# Neural-network predictions for known or invented materials (not simulated directly)

In$_{3}$Cs$_{3}$B$_{2}$SbAs$_{5}$ (No. 1) / ML-r2SCAN+rVV10 and r2SCAN / strongest infrared line 769 cm-1
RbSbAc2O6 (Cc) / ML-r²SCAN / strongest infrared line 334 cm-1
Cu$_{2}$Li$_{3}$SbO$_{6}$ (No. 12) / ML-r2SCAN+U and HSE06 / strongest infrared line 408 cm-1
AlOI (No. 5) / ML-r2SCAN+rVV10 and r2SCAN / strongest infrared line 674 cm-1
Cs2In2(Os4O10)(OsO3)2 (P-1) / ML-r²SCAN / strongest infrared line 571 cm-1
CrK$_{4}$O$_{6}$ (No. 167) / ML-r2SCAN+U / strongest infrared line 776 cm-1
Mg$_{4}$Br$_{7}$F (No. 182) / ML-r2SCAN+U+rVV10 and HSE06 / strongest infrared line 321 cm-1
BaLaAuTe2Se (Cmcm) / ML-r2SCAN+rVV10 and r2SCAN / strongest infrared line 116 cm-1
ZrTh$_{3}$Pr$_{6}$O$_{17}$ (No. 42) / ML-r²SCAN / strongest infrared line 270 cm-1
ScLaO$_{3}$ (No. 194) / ML-r²SCAN / strongest infrared line 266 cm-1
MoBa$_{2}$O$_{4}$ (No. 61) / ML-r2SCAN+U and HSE06 / strongest infrared line 495 cm-1
WHfTh$_{2}$O$_{8}$ (No. 65) / ML-r2SCAN+U and HSE06 / strongest infrared line 347 cm-1
ZnGeF$_{6}$ (No. 148) / ML-r²SCAN / strongest infrared line 589 cm-1
Pr4Ti11Si4Ni4O40 (C2/m) / ML-r²SCAN / strongest infrared line 554 cm-1
Ni$_{2}$ZnF$_{6}$ (No. 2) / ML-r2SCAN+U and HSE06 / strongest infrared line 397 cm-1
CaMg$_{4}$O$_{5}$ (No. 12) / ML-r2SCAN+U and HSE06 / strongest infrared line 365 cm-1
SnSr$_{4}$O$_{6}$ (No. 167) / ML-r²SCAN / strongest infrared line 298 cm-1
In$_{2}$ZnCu$_{2}$S$_{5}$ (No. 8) / ML-r²SCAN / strongest infrared line 269 cm-1
Rh$_{2}$CdS$_{4}$ (No. 227) / ML-r²SCAN / strongest infrared line 319 cm-1
YTiAl3B4O14 (R32) / ML-r²SCAN / strongest infrared line 1221 cm-1
PuAg$_{2}$K$_{2}$S$_{4}$ (No. 12) / ML-r²SCAN / strongest infrared line 192 cm-1
MnNaCs$_{2}$F$_{6}$ (No. 139) / ML-r2SCAN+U and HSE06 / strongest infrared line 474 cm-1
Lu2ZnSe4 (Fd-3m) / ML-r2SCAN+rVV10 and r2SCAN / strongest infrared line 141 cm-1
ordered BaHf$_{0.25}$Zr$_{0.75}$Se$_{3}$ (No. 62) / ML-r²SCAN / strongest infrared line 116 cm-1
Sn$_{5}$AlBaO$_{2}$N$_{7}$ (No. 1) / ML-r²SCAN / strongest infrared line 642 cm-1
SnSbBSe4 (P21) / ML-r2SCAN+rVV10 and r2SCAN / strongest infrared line 750 cm-1
LaYCo2O6 (Pmc21) / ML-r2SCAN+U and HSE06 / strongest infrared line 485 cm-1
PdSrF$_{5}$ (No. 15) / ML-r2SCAN and HSE06 / strongest infrared line 558 cm-1
Al$_{2}$CaO$_{4}$ (No. 227) / ML-r²SCAN / strongest infrared line 452 cm-1
Tm$_{2}$OS$_{2}$ (No. 14) / ML-r²SCAN / strongest infrared line 345 cm-1
In$_{2}$ZnPt$_{2}$S$_{5}$ (No. 8) / ML-r²SCAN / strongest infrared line 249 cm-1
Be3Mn4Si3O12S (P-43n) / ML-r2SCAN+U and HSE06 / strongest infrared line 896 cm-1